Learned estimates of DFT results for possibly hypothetical materials (not first-principles results):

SrLaSbS (space group R3m) by ML-HSE => electronic part of the relative permittivity (ε_el) 8.6
LiBa3AlAs2Se2 (space group P2/m) by ML-r²SCAN => r2SCAN high-frequency relative permittivity 6.52
HgSeS3 (space group P31) by ML-r²SCAN => r2SCAN high-frequency relative permittivity 6.81
Na2Sr3O4 (space group R-3m) by ML-r²SCAN => r2SCAN high-frequency relative permittivity 3.26
Ag2PCsS4 (space group R-3) by ML-HSE => electronic part of the relative permittivity (ε_el) 4.69
BaMn2N2 (space group I4/mmm) by ML-r²SCAN => electronic part of the relative permittivity (ε_el) 10.0
Sr3CoAlO6 (space group R-3c) by ML-r2SCAN+U => electronic part of the relative permittivity (ε_el) 4.09
Sr2GaRuO6 (space group I4/m) by ML-HSE => electronic part of the relative permittivity (ε_el) 5.27